formula & space group & theory & result \\
\hline
(0001) B6 Be1 Mn1 Ti4 surface & P6/mmm & ML-GGA-PBEsol & E$_{vac}$ − E$_{F}$ 4.10 eV \\
Al1 Hf5 In4 & P4/mmm & ML-r²SCAN & estimated E$_{gap}$ 0.00 eV \\
amorphous Si63Zn20La17 oxide & - & an ML model of a learned potential & mass density 3.30 g/cm³ \\
(110) Fe2 Ga1 In1 Rh4 surface & P4/mmm & an ML model of the study of adsorption in HSE06+D4 (starting from r²SCAN+rVV10's structures) & HSE06-D4 adsorption energy of CO -2.05 eV \\